Estimates, from a fitted model

# ML-estimated enthalpy of formation [eV/atom]; ML-estimated total thermal conductivity [W/(cm K)]; ML-estimated atomic volume [Å³]; ML-estimated Debye θ [K]; ML-estimated incompressibility [GPa]
Sr₃TlBr₇ = -2.1 0.00497 33.1 150 21.9
Ag₂MgBr₄ (#55) = -1.0 0.00335 25.9 150 27.1
tin tetrachloride = -1.1 0.0125 31.7 130 8.1
HfB₂.₄₃Zn₀.₅₇ = -0.77 0.321 10.37 590 207
Li₃SiF₇ = -3.4 0.0234 10.39 470 44.0
CsBi₂Br₇ = -1.0 0.00285 36.2 110 12.5
BaMgGa2F10 = -3.5 0.0199 12.62 360 52
Ni3Sn7 = -0.22 0.435 19.75 260 97
Co3Si4 = -0.39 0.238 12.20 570 184
CrAl (#166) = -0.16 0.140 13.42 540 128
IrPt₃.₉Mo₀.₁ (#87) = 0.03 0.323 14.85 270 287
Cs₂KYCl₆ = -2.5 0.0082 34.2 180 17.9
Eu2Te3 = -1.6 0.0139 32.5 170 42.0
Ce₄Co₆O₁₅ = -2.4 0.0460 11.87 420 156
FeCu2Sn = 0.02 0.311 13.95 290 123
Sc₃SbO₆ = -3.3 0.0313 12.79 500 136
Er2.36Mg2.64Co = -0.17 0.130 23.5 240 54
Y₂As = -1.2 0.082 24.9 320 76
Cs3ZnH5 = -0.32 0.0128 24.0 170 10.8
TlAl3 = 0.06 0.69 20.1 210 61
Na₂Te₄WO₁₂ = -1.5 0.0104 14.92 260 40.0
CuCa(CO₃)₂ = -1.9 0.0377 10.84 480 84
Hg₂Sb₂Se₂O₁₁ = -1.1 0.0198 14.26 240 60
K₁₇Pb₂ClO₁₅ = -1.5 0.0112 20.3 260 32.4
Mn₃Al₂(GeO₄)₃ = -2.4 0.0392 10.37 610 172
Sr₄PRhO₈ = -2.8 0.0143 14.12 400 98
Mg(AlBr₄)₂ = -1.5 0.0069 32.5 130 10.3
CeTiSe₄ = -1.5 0.0089 24.0 230 57
Hf₀.₆₃Zr₀.₃₇Br₃.₂₃ = -1.6 0.0085 31.5 140 16.5
Co₂Te₄O₁₁ = -1.2 0.0219 14.23 280 43.4
Cs₃SbS₃ = -1.2 0.0055 37.4 130 14.0
Cu2Ca = -0.13 0.83 18.38 270 64